| Formula | Space group | Case | Theory | Remark | Result |
|---|---|---|---|---|---|
| Mg₄Rh₃Pd | I4/mmm | (301)-oriented surface | ML-RPBE | - | RPBE adsorption energy of H -0.68 eV |
| a-SiCaON (34.6 at.% Si, 4.7 at.% Ca, 34 at.% O and 26.7 at.% N) | - | - | ML-r2SCAN with HSE06's shift | a learned potential made the glass; this method failed a lab check | estimated optical gap E_opt from Tauc extrapolation 5.23 eV |
| Hg2ZnS3 | Cmc21 | - | ML-DD-r2SCANH with spin-orbit coupling | - | estimated bandgap 1.35 eV |
| beryllium in hexagonal close-packed cobalt at 400 K | - | - | ML-r²SCAN | - | grain-boundary segregation free energy ΔG_seg -0.30 eV |